Neither calculated nor measured, every value below is a machine-learned model's estimate of what the named method would find. Some random noise has been added.

For interstitial Mn next to interstitial Mo in CuAu-I ordered InGaAs2 (P-4m2, an ordered alloy), the ML-predicted HSE06 hybrid DFT Eb (neutral defects, energy cost of separating the pair) is 2.6 eV.
Going by ML-predicted HSE06 hybrid DFT, the pairing energy for neutral defects (isolated defects minus complex) for Ni on Sc's site next to interstitial Na in cubic Sc2O3 (Ia-3) should be 1.8 eV.
The entry for an interstitial Cu atom at the interface between K and Si(111) (remark: an idealized interface) records the ML-predicted r2SCAN meta-GGA dopant segregation energy (positive if the dopant prefers the semiconductor interior to every interface site) as about -0.89 eV.
The ML-predicted HSE06 hybrid DFT value of the neutral complex binding energy for an added C atom on top of the layer immediately neighbouring Sb at a site normally held by Se in single-layer MoSe2 is 1.35 eV.
For reference, the ML-predicted r2SCAN meta-GGA relaxed separation work (lower of the values for leaving the impurity on the film or on the substrate) for the Rh(001)/B-terminated NbB2(0001) interface after the addition of a sheet density of 1.0e15 C atoms per cm² (remark: not checked against measurements) is 1.3 J/m².
Entry for a single Mg atom replacing Si at the buried interface of Rh2Ge-covered Si(001) (remark: an idealized interface): ML-predicted r2SCAN meta-GGA interface segregation energy (referenced to the dopant inside the semiconductor, negative if the best interface site attracts it) = about -3.09 eV.
The ML-predicted HSE06 hybrid DFT functional places the binding energy (positive if they attract) (between neutral defects) for a Li_Si-W_Si pair in zinc-blende Si0.5Ge0.5 (ordered arrangement of the alloy atoms) at 0.7 eV.
The work of separation (relaxed separated slabs minus the joined interface, per unit area, with the impurity on its preferred side) obtained with ML-predicted r2SCAN meta-GGA for the Sr(111)-on-N-terminated Ta2N(-12-11) interface carrying C at 4.9 atoms per nm² (remark: not checked against measurements) is 1.8 J/m².
At the ML-predicted r2SCAN meta-GGA level, the relaxed film-substrate work of separation for a layer of Pt(111) on a substrate of rutile-structured GeO2(110) with Al at an areal density of 12.6 nm^-2 sandwiched between them (remark: not checked against measurements) is 1.08 J/m².
Our ML-predicted HSE06 hybrid DFT estimate of the binding energy (neutral pair from neutral constituents, energy cost of separating the pair) for As on the Ge site neighboring Ag on the Ge site in zinc-blende SiGe (F-43m, an ordered alloy) is about 0.8 eV.
The short answer is that the ML-predicted HSE06 hybrid DFT interstitial detachment energy (cost of moving the added interstitial far from the cluster, all species neutral) for a single Hf interstitial trapped by the vacancy-centred As2V cluster in diamond-cubic Ge (Fd3̄m, No. 227) is about 3.0 eV.
For interstitial Li next to interstitial Ni in wurtzite ZnO (P63mc), we find the ML-predicted HSE06 hybrid DFT binding energy (positive if they attract) (between neutral defects) to be 0.99 eV.
For the binding energy of the complex (neutral pair from neutral constituents, isolated defects minus complex) for a nearest-neighbor Mo_{i}–Al_{Cu} pair in cubic Cu2 O1 (Pn-3m, cubic), the ML-predicted HSE06 hybrid DFT value is 1.7 eV.
With the ML-predicted r2SCAN meta-GGA functional, the work of separation (relaxed, with the impurity staying on whichever surface gives the lower energy) for a film of Ta(110) on TiB(101) with Al at an areal density of 7.2 nm^-2 at the interface (remark: not checked against measurements) works out to 3.9 J/m².
